Estimated by a model fitted to DFT

- ZrO2 (space group P42/nmc), migration of interstitial C, tetragonal, charge +4: ML-predicted r2SCAN migration barrier 1.43 eV
- GeO2, Lu in interstitial configuration in the +1 charge state, α-quartz: ML-estimated r2SCAN energy barrier for diffusion (excluding formation) 1.42 eV